{"formula": "monoclinic Na3AsF6Cl2", "sg": "C2/m", "xc": "ML-r2SCAN meta-GGA", "DOS effective mass md* of the conduction band [m0]": 0.95}
{"formula": "orthorhombic AlSr3P3", "sg": "Cmce", "xc": "ML-r²SCAN+rVV10", "DOS effective mass md* of the conduction band [m0]": 0.62}
{"formula": "monoclinic AlTe3O6", "sg": "Pc", "xc": "ML-r2SCAN meta-GGA", "DOS effective mass md* of the conduction band [m0]": 4.3}
{"formula": "monoclinic WBaN3", "sg": "P2_1/c", "xc": "ML-r2SCAN meta-GGA", "DOS effective mass md* of the conduction band [m0]": 2.39}
{"formula": "rhombohedral Mg4GeTeI2", "sg": "R3", "xc": "ML-r²SCAN+rVV10", "DOS effective mass md* of the conduction band [m0]": 0.54}
{"formula": "rhombohedral AlAuS2", "sg": "R-3m", "xc": "ML-r2SCAN meta-GGA", "DOS effective mass md* of the conduction band [m0]": 0.75}
{"formula": "rhombohedral ordered Rb0.5K0.5AlBr4", "sg": "R-3", "xc": "ML-r²SCAN+rVV10", "DOS effective mass md* of the conduction band [m0]": 0.36}
{"formula": "orthorhombic Fe2AlO5La", "sg": "Pbam", "xc": "ML-r²SCAN+U", "DOS effective mass md* of the conduction band [m0]": 1.27}
{"formula": "monoclinic Bi2Cs4S5", "sg": "Cm", "xc": "ML-r²SCAN+rVV10", "DOS effective mass md* of the conduction band [m0]": 2.13}
{"formula": "monoclinic V4Nb4Ti2O11", "sg": "C2/m", "xc": "ML-r²SCAN+U", "DOS effective mass md* of the conduction band [m0]": 4.0}
{"formula": "monoclinic Al4RaO7", "sg": "C2/c", "xc": "ML-r2SCAN meta-GGA", "DOS effective mass md* of the conduction band [m0]": 0.41}
{"formula": "Eu2HfO4(CO3)", "sg": "P-1", "xc": "ML-r2SCAN meta-GGA", "DOS effective mass md* of the conduction band [m0]": 13.0}
{"formula": "trigonal InPu2Y6K3O21", "sg": "P-3m1", "xc": "ML-r2SCAN meta-GGA", "DOS effective mass md* of the conduction band [m0]": 12.9}
{"formula": "monoclinic ZnSr2NaO6", "sg": "P2_1/c", "xc": "ML-r2SCAN meta-GGA", "DOS effective mass md* of the conduction band [m0]": 7.1}
{"formula": "triclinic C14H17N3O4", "sg": "P-1", "xc": "ML-r²SCAN+rVV10", "DOS effective mass md* of the conduction band [m0]": 7.7}
{"formula": "tetragonal Be3SiSb2Te2", "sg": "P-4m2", "xc": "ML-r²SCAN+rVV10", "DOS effective mass md* of the conduction band [m0]": 0.60}
{"formula": "monoclinic Tc2Ra3O7", "sg": "Cm", "xc": "ML-r2SCAN meta-GGA", "DOS effective mass md* of the conduction band [m0]": 5.3}
{"formula": "FrPbLaCl6", "sg": "P312", "xc": "ML-r²SCAN+rVV10", "DOS effective mass md* of the conduction band [m0]": 14.3}
{"formula": "La3AsO7", "sg": "Cmmm", "xc": "ML-r2SCAN meta-GGA", "DOS effective mass md* of the conduction band [m0]": 0.71}
{"formula": "trigonal GaCa2Ba2F11", "sg": "P3_2", "xc": "ML-r²SCAN+U", "DOS effective mass md* of the conduction band [m0]": 0.61}
{"formula": "monoclinic K3BSb2", "sg": "C2/c", "xc": "ML-r²SCAN+rVV10", "DOS effective mass md* of the conduction band [m0]": 1.42}
{"formula": "tetragonal Ba2OS", "sg": "I-42d", "xc": "ML-r2SCAN meta-GGA", "DOS effective mass md* of the conduction band [m0]": 0.66}
{"formula": "rhombohedral HfHSeBr", "sg": "R3m", "xc": "ML-r²SCAN+rVV10", "DOS effective mass md* of the conduction band [m0]": 3.3}
{"formula": "monoclinic V4MnCaO12", "sg": "C2/c", "xc": "ML-r²SCAN+U", "DOS effective mass md* of the conduction band [m0]": 7.0}
{"formula": "orthorhombic Fe2SBr2", "sg": "Cmcm", "xc": "ML-r²SCAN+U+rVV10", "DOS effective mass md* of the conduction band [m0]": 6.0}
{"formula": "monoclinic Tm3NdTe6", "sg": "P2_1/m", "xc": "ML-r2SCAN meta-GGA", "DOS effective mass md* of the conduction band [m0]": 0.70}
{"formula": "NaCa4InS6", "sg": "C2/m", "xc": "ML-r2SCAN meta-GGA", "DOS effective mass md* of the conduction band [m0]": 0.78}
{"formula": "monoclinic ordered KSr0.5Ca0.5F3", "sg": "P2_1/c", "xc": "ML-r2SCAN meta-GGA", "DOS effective mass md* of the conduction band [m0]": 0.55}
{"formula": "tetragonal Mo3Cr9Zn4O24", "sg": "I-4", "xc": "ML-r²SCAN+U", "DOS effective mass md* of the conduction band [m0]": 7.2}
{"formula": "orthorhombic Na2TiO9S2", "sg": "P2_12_12_1", "xc": "ML-r²SCAN+U", "DOS effective mass md* of the conduction band [m0]": 11.9}
{"formula": "monoclinic PtICl", "sg": "P2_1/m", "xc": "ML-r²SCAN+rVV10", "DOS effective mass md* of the conduction band [m0]": 1.77}
{"formula": "cubic RuMgLa2O6", "sg": "Fm-3m", "xc": "ML-r2SCAN meta-GGA", "DOS effective mass md* of the conduction band [m0]": 4.4}